Q: What is the ML-estimated Debye temperature of HfPd2Si?
A: 257 kelvin.
By comparison, the ML-estimated band gap energy of Bi0.01Te0.003Pb0.991Se0.999 is 0.21 eV.
At room temperature the ML-estimated band-gap energy of Cd4LiGa5Se12 is approximately 2.2 eV.
At ambient conditions the ML-estimated fusion temperature of Al7Pd3 is 1100 kelvin.
The ML-estimated elastic constant C12 of Ti3Mn is generally given as 66 gigapascals.
Mo5Si1.89P1.11 | ML-estimated Debye temperature | 453 kelvin
Panel (b): Sn0.12Ge0.88Se, room-temperature ML-estimated band gap 1.2 eV.
ML-estimated thermal expansion coefficient α of FeSn21Ir10 is 11 ppm/K at RT.